{"compound": "Ca2O2", "space_group": "P6_3/mmc, #194", "system": "F_O", "method": "ML-DFT-HSE06", "remark": "further charges may be stable", "E(+1/0) - E_VBM [eV]": 5.11}
{"compound": "C7H14N2O4", "space_group": "P-1", "system": "N on O's site", "method": "ML-DD-RSH-CAM", "remark": "further charges may be stable", "E(+1/0) - E_VBM [eV]": 2.42}
{"compound": "GeO5Sm2", "space_group": "P2_1/c, #14", "system": "O_i", "method": "ML-r2SCAN with HSE06 band edges", "remark": "further charges may be stable; 4f levels left out", "E(+1/0) - E_VBM [eV]": 1.08}
{"compound": "In6Se7", "space_group": "P2_1/m, #11", "system": "N_Se", "method": "ML-r2SCAN+rVV10 with HSE06 band edges", "remark": "further charges may be stable", "E(+1/0) - E_VBM [eV]": 0.01}